All results below come from a machine-learned surrogate that estimates what the named method would give; none is a calculation or measurement. Some random noise has been added.

For reference, the estimated HSE06 binding energy (positive if they attract) (between neutral defects) for a defect pair of substitutional Re on the W site and substitutional B on the W site (Re(W)–B(W)) in 2H-tungsten(IV) selenide is 0.93 eV.
System: Ag(111) deposited over fluorine at a dose of 7.9e14 cm^-2 on Nb2O5(111) (remark: not checked against measurements); functional: estimated r²SCAN; relaxed separation work: 1.05 J m-2.
According to estimated HSE06, the Eb for neutral pair from neutral constituents (positive means attraction) for the vacancy-Ge pair (V_O–Ge_Sc) in cubic scandia (Ia-3) equals about 0.8 eV.
Estimated HSE06 predicts the capture energy (drop in energy on adding one neutral interstitial to the neutral cluster) for diamond cubic Si (Fd-3m) containing an interstitial cobalt atom attached to the vacancy-dopant cluster As4V to be 2.0 eV.
